Machine-learning estimates, not calculations

| crystal | functional | remark | work of separation [J/m²] |
|---|---|---|---|
| C2/m Nb₂Se (001)/Pbcn W₂C (111) | ML-estimated r2SCAN+rVV10 | - | 2.62 |
| Fm3̄m YP (100)/Im3̄m Fe (111) | ML-estimated r2SCAN+rVV10 | - | 2.18 |
| P41212 Ti5Si4(001) on Fm-3m PbS(100) | ML-estimated r2SCAN+rVV10 | this method failed a lab check: work of separation | 1.94 |
| R3̄ BaSnF₆ (101̄0)/Pnma NaMgF₃ (101) | ML-estimated r2SCAN+rVV10 | - | 0.64 |
| P4/mmm Sr2Nb5O9(001) on Immm V3B4(112) | ML-estimated r2SCAN+rVV10 | - | 1.72 |
| R3̄m Bi₂Te₃ (0001)/R3̄m RbHoO₂ (101̄4) | ML-estimated r2SCAN+rVV10 | - | 0.36 |
| I4₁/amd Mg₂NF (001)/P4₂/mnm MgF₂ (100) | ML-estimated r2SCAN+rVV10 | - | 0.95 |
| P41212 Ti5Si4(100) on P42/nmc Nb4O5(201) | ML-estimated r2SCAN+rVV10 | - | 2.72 |